1. cubic SrF₂(111)/hexagonal WSe₂(0001) heterojunction: ML-r2SCAN+rVV10 with HSE06 band edges valence band lineup (SrF₂ measured from WSe₂) -4.34 eV
2. LuSc₂Al₃B₄O₁₅ (space group P1, no. 1), (010) surface plane: ML-r2SCAN γ_surf 1.24 J/m2
3. NaCd₁₂In (space group Ima2, no. 46), (010) surface plane: ML-r2SCAN γ_surf 0.46 J/m2
4. phase III KNO₃(112̄0) covered by bcc Cr(100): ML-r2SCAN+rVV10 (remark: this method failed a lab check) work of interfacial separation 3.01 J/m2
5. Fd-3m MgSc2S4(110) on R-3m RbTmO2(10-14): ML-r2SCAN+rVV10 (remark: this method failed a lab check) work of interfacial separation 0.80 J/m2
6. MgIr₂B₂ (space group Fddd, no. 70): ML-r2SCAN modulus of rigidity (G) 60 GPa
7. MgSnAs₂ (space group I4̄2d, no. 122): ML-r2SCAN+rVV10 mh 0.48 m₀
8. CsNbF₆ (space group P4₂/mcm, no. 132), (112) surface plane: ML-r2SCAN γ_surf 0.11 J/m2
9. RaAl₃Cd₂BiO₁₀ (space group P1̄, no. 2), bismuth-on-radium antisite defect: ML-DD-RSH-CAM (remark: further charges may be stable) (+/0) donor level above the valence band 3.18 eV
10. Ba3SrLaMg3Pd3 (space group R3): ML-r2SCAN bulk modulus B 26.1 GPa
11. a-Si₀.₄As₀.₂₃Se₀.₂Sb₀.₁₇: ML-r2SCAN+rVV10 (remark: a learned potential made the glass) E 42.6 GPa
12. fcc Ag, dilute limit of W doping: ML-r2SCAN dissolution energy from the elemental solute 3.40 eV